amorphous Sb26Se74; ML-r2SCAN+D3 (remark: a learned potential made the glass); formation energy -0.06 eV/atom
amorphous 44.9Al2O3·36.2SrO·18.8SiO2; ML-r²SCAN (remark: a learned potential made the glass); formation energy -3.17 eV/atom
a-GeO1.106N0.596; ML-r²SCAN (remark: a learned potential made the glass); formation energy -1.49 eV/atom
amorphous 43SrO·41SiO2·16MgO; ML-r²SCAN (remark: a learned potential made the glass); formation energy -3.13 eV/atom
a-Ga9As31Te60; ML-r2SCAN+D3 (remark: a learned potential made the glass); formation energy 0.03 eV/atom
a-Sb38Te30Se17S15; ML-r2SCAN+D3 (remark: a learned potential made the glass); formation energy -0.11 eV/atom
a-Sr0.74Ga0.26O0.727N0.269; ML-r²SCAN (remark: a learned potential made the glass); formation energy -2.13 eV/atom
a-Ga6Ge22As31Se41; ML-r2SCAN+D3 (remark: a learned potential made the glass); formation energy -0.11 eV/atom
Ga80Si20 metallic glass; ML-r2SCAN+D3 (remark: a learned potential made the glass); formation energy -0.55 eV/atom
a-Ge25Si7Se30S38; ML-r2SCAN+D3 (remark: a learned potential made the glass); formation energy -0.28 eV/atom
amorphous Al52As38Y10 oxynitride with 22% N; ML-r²SCAN (remark: a learned potential made the glass); formation energy -2.38 eV/atom
amorphous 63.6TiO2·29.9Ta2O5·6.5MgO; ML-r²SCAN (remark: a learned potential made the glass); formation energy -2.77 eV/atom
amorphous 71.6MgO·23.5La2O3·4.9TiO2; ML-r²SCAN (remark: a learned potential made the glass); formation energy -3.08 eV/atom
a-Ge0.82Al0.18O1.663N0.164; ML-r²SCAN (remark: a learned potential made the glass); formation energy -2.11 eV/atom
amorphous 64.3MgO·17Al2O3·18.7SiO2; ML-r²SCAN (remark: a learned potential made the glass); formation energy -2.96 eV/atom
amorphous Al80Ti11As9 oxide; ML-r²SCAN (remark: a learned potential made the glass); formation energy -3.01 eV/atom